Estimates for ideal, clean interfaces

crystal  method  remark  work of separation W_sep [J/m2]
Pd4S(100) grown on V3Ge(111)  ML-r2SCAN+rVV10  -  4.52
P63/mmc Ti3Al(0001) on Cmcm TlI(010)  ML-r2SCAN+rVV10  this method failed a lab check: work of separation  1.38